ML-r2SCAN+U gives ZnMn4F10 (R-3m) an enthalpy of formation of -2.9 eV/atom.
ML-r2SCAN+rVV10 gives single-layer HfS2 contacted by TiSe2 a work per unit area to rigidly separate the interface of 0.3 J/m^2.